compound & symmetry & system & theory & remark & result \\
\hline
LiGeSe2 & P-1 & Ir on Se's site, in the growth that favours it most & ML-r²SCAN with HSE06 band edges & further charges may be stable & defect formation enthalpy with the Fermi energy at midgap 2.64 eV \\
aluminum fluoride (AlF3) & P6_3/m & fluorine vacancy defect (VF), in the growth environment that most promotes this defect & ML-r²SCAN with HSE06 band edges & further charges may be stable & defect formation enthalpy with the Fermi energy at midgap 0.05 eV \\
silicon carbide (SiC) & R3m & substitutional phosphorus on the carbon site (PC), in the growth environment that most promotes this defect & ML-r²SCAN with HSE06 band edges & further charges may be stable & defect formation enthalpy with the Fermi energy at midgap 1.27 eV \\
rubidium hexachloroplatinate (Rb2PtCl6) & Fm-3m & substitutional strontium on the rubidium site (SrRb), in the growth environment that most promotes this defect & ML-r²SCAN+rVV10 with HSE06 band edges & further charges may be stable & defect formation enthalpy with the Fermi energy at midgap 0.18 eV \\
Na4PbO4 & P-1 & interstitial H, in the growth that favours it most & ML-r²SCAN with HSE06 band edges & further charges may be stable & defect formation enthalpy with the Fermi energy at midgap -0.11 eV \\
RuS2 & Pa-3 & As on S's site, in the growth that favours it most & ML-r²SCAN with HSE06 band edges & further charges may be stable & defect formation enthalpy with the Fermi energy at midgap 1.15 eV \\
TmRbSe2 & P2_12_12_1 & selenium vacancy defect (VSe), in the growth environment that most promotes this defect & ML-r²SCAN with HSE06 band edges & further charges may be stable & defect formation enthalpy with the Fermi energy at midgap 0.18 eV \\
SnTaF7 & P21/m & F vacancy, in the growth that favours it most & ML-r²SCAN with HSE06 band edges & further charges may be stable & defect formation enthalpy with the Fermi energy at midgap 0.25 eV \\
Na3V3O8 & P-3 & sodium interstitial (Na_i), in the growth environment that most promotes this defect & ML-r²SCAN with HSE06 band edges & further charges may be stable & defect formation enthalpy with the Fermi energy at midgap 0.37 eV \\
silver bismuth tungstate (AgBiW2O8) & C2/m & substitutional nitrogen on the oxygen site (NO) & an ML model of the study of a defect (r²SCAN, against HSE06's band edges, with one trapped carrier's self-interaction removed) & further charges may be stable & E_form (mid-gap Fermi level, growth conditions favoring the defect) 3.34 eV \\
tetraarsenic tetrasulfide (As4S4) & C2/c & hydrogen interstitial (H_i) & an ML model of the study of a defect (r²SCAN+rVV10, against HSE06's band edges) & further charges may be stable & E_form (mid-gap Fermi level, growth conditions favoring the defect) 1.54 eV \\
La2CuPtO6 & P21/c & Pd on La's site, in the growth that favours it most & ML-r²SCAN with HSE06 band edges & further charges may be stable & defect formation enthalpy with the Fermi energy at midgap 2.12 eV \\
LaZrTa3As2O16 & P2_1/m & oxygen interstitial (O_i), in the growth environment that most promotes this defect & ML-r²SCAN with HSE06 band edges & further charges may be stable & defect formation enthalpy with the Fermi energy at midgap 2.44 eV \\
CuZn2GaTe4 & Pmn2_1 & hydrogen interstitial (H_i) & an ML model of the study of a defect (r²SCAN, against HSE06's band edges) & further charges may be stable & E_form (mid-gap Fermi level, growth conditions favoring the defect) 1.90 eV \\
Y3Bi5O8I8 & Cmm2 & La on Bi's site & an ML model of the study of a defect (r²SCAN+rVV10, against HSE06's band edges, with one trapped carrier's self-interaction removed) & further charges may be stable & E_form (mid-gap Fermi level, growth conditions favoring the defect) 0.15 eV \\
InYAs2 & P-4m2 & In on Y's site, in the growth that favours it most & ML-r²SCAN+rVV10 with HSE06 band edges & further charges may be stable & defect formation enthalpy with the Fermi energy at midgap 0.32 eV \\
SrCaO2 & I41/amd & F on O's site, in the growth that favours it most & ML-r²SCAN with HSE06 band edges & further charges may be stable & defect formation enthalpy with the Fermi energy at midgap -1.02 eV \\
MgHg2S3 & Imm2 & substitutional nickel on the mercury site (NiHg), in the growth environment that most promotes this defect & ML-r²SCAN+rVV10 with HSE06 band edges & further charges may be stable & defect formation enthalpy with the Fermi energy at midgap 0.55 eV \\
CuBS2 & I-42d & substitutional silicon on the boron site (SiB), in the growth environment that most promotes this defect & ML-r²SCAN with HSE06 band edges & further charges may be stable & defect formation enthalpy with the Fermi energy at midgap 1.51 eV \\
Zr9Au14Se31O8 & Cc & zirconium vacancy defect (VZr), in the growth environment that most promotes this defect & ML-r²SCAN with HSE06 band edges & further charges may be stable & defect formation enthalpy with the Fermi energy at midgap 2.61 eV \\
Al5As3S3 & Cm & substitutional silicon on the aluminum site (SiAl), in the growth environment that most promotes this defect & ML-r²SCAN with HSE06 band edges & further charges may be stable & defect formation enthalpy with the Fermi energy at midgap 0.57 eV \\
La3Sb5Te12 & R3m & substitutional dysprosium on the lanthanum site (DyLa), in the growth environment that most promotes this defect & ML-r²SCAN with HSE06 band edges & further charges may be stable & defect formation enthalpy with the Fermi energy at midgap 0.17 eV \\
Cs2Cd2Te3 & C2/c & cesium vacancy defect (VCs), in the growth environment that most promotes this defect & ML-r²SCAN with HSE06 band edges & further charges may be stable & defect formation enthalpy with the Fermi energy at midgap 0.19 eV \\
TiO2 & Pnma & interstitial Ag & an ML model of the study of a defect (r²SCAN, against HSE06's band edges) & further charges may be stable & E_form (mid-gap Fermi level, growth conditions favoring the defect) 1.31 eV \\